Surrogate-model predictions

crystal	space group	case	method	remark	result
wurtzite ZnO	-	one Si atom in place of a host O atom with one F atom in place of a host O atom as its nearest neighbour	surrogate HSE06	-	binding energy associated with F_O(+1) + Si_O(0) → F_O–Si_O(+1) 0.24 eV
CaF2	Fm-3m	As interstitial in charge state +1, fluorite-type	estimated r2SCAN	-	activation energy for migration 1.16 eV
sinoite (Si2N2O)	-	C_N-S_O complex	ML-predicted HSE06	-	energy lowering upon pairing, C_N(+1) + S_O(+1) → C_N–S_O(+2) 0.96 eV
ZB GaAs	-	As monovacancy with As at a site normally held by Ga as its nearest neighbour	ML-predicted HSE06	-	binding energy (positive if they attract) (Fermi level at the conduction band's bottom) 1.39 eV
InGaZnO4	P2/m	S on O's site next to a vacancy of Zn, an ordered alloy	estimated HSE06	-	neutral complex dissociation energy 2.92 eV
diamond (C)	-	N interstitial adjacent to an interstitial K atom	ML-HSE06	-	binding energy of the pair in charge state 0 2.54 eV
zinc-blende AlAs	-	Br-on-As substitution directly beside one W atom in place of a host Al atom	ML-predicted HSE06	-	pair binding energy (Br_As(+2) + W_Al(+1) → Br_As–W_Al(+3)) -0.24 eV
SiC	-	Au_int, q = -1, 3C	ML-predicted HSE06	-	migration barrier 1.94 eV
h-BN	-	nearest-neighbor pair of a C_i interstitial and Se in place of one N atom	ML-HSE06	-	binding energy for E_F pinned at the conduction band's bottom 2.88 eV
silicon	-	Al occupying one Si site immediately neighbouring Bi occupying one Si site	estimated HSE06	-	binding energy (positive if they attract) (Al_Si(-1) + Bi_Si(+1) → Al_Si–Bi_Si(0)) 0.67 eV
2H-WS2	P63/mmc	K_W substitution next to Se on the S site	ML-estimated HSE06	-	binding energy for all-neutral constituents 0.26 eV
low quartz (SiO2)	-	copper at a silicon site next to substitutional tin on the silicon sublattice	ML-estimated HSE06	-	binding energy (positive if they attract) (Cu_Si(0) + Sn_Si(0) → Cu_Si–Sn_Si(0)) 0.47 eV
rhombohedral LaAlO3	R-3c	carbon atom occupying an oxygen site paired with nitrogen in place of one oxygen atom	surrogate HSE06	shallow levels aren't counted	E_C − ε(+3/+1) 2.51 eV
bixbyite In2O3	Ia-3	W occupying one In site next to Ca occupying one In site	estimated HSE06	-	binding energy evaluated at the conduction band's bottom 1.35 eV
ZnTe	F-43m	Ga atom at an interstitial site [+1], zinc-blende	estimated HSE06	-	migration barrier 1 eV
wurtzite GaN	P63mc	Ge replacing a Ga atom next to an extra, interstitial Ga atom	ML-estimated HSE06	shallow levels aren't counted	+4/+2 level below the conduction band minimum 1.85 eV